InAsP (6.25% P)/Al0.25Ga0.75As0.375Sb0.625 heterojunction, (001) orientation, at the in-plane lattice constant of InP
functional: ML-HSE06 with spin–orbit coupling
remark: this method failed a lab check
conduction band step from InAs0.9375P0.0625 to Al0.25Ga0.75As0.375Sb0.625: 0.9 eV

KBa2PaSe5 (space group Immm)
functional: ML-r²SCAN+rVV10, without spin-orbit coupling, over all directions
conduction-band effective mass: 5 m0

Ni2B (space group I4/mcm), (110) surface
functional: ML-r2SCAN meta-GGA
work function Φ: 4.7 eV

Mo-terminated Mo3Si(110)/Cu(001) interface
functional: ML-r²SCAN+rVV10
remark: this method failed a lab check
interfacial cleavage energy: 3.8 J m⁻²

non-crystalline Sn0.69Ta0.16Mg0.15Ox
functional: ML-r²SCAN+rVV10
remark: a learned potential made the glass
Young's modulus: 123 GPa

YTaO4(010)/Cr(110) interface
functional: ML-r²SCAN+rVV10
remark: this method failed a lab check
interfacial cleavage energy: 1.5 J m⁻²

Co2NiPt6 (space group Fmmm), (110) surface
functional: ML-r2SCAN meta-GGA
surface energy σ: 1.9 J m⁻²

Ba2Mn3Ge4Se9 (space group I4_1/acd, #142)
functional: ML-r²SCAN+rVV10
G: 20 GPa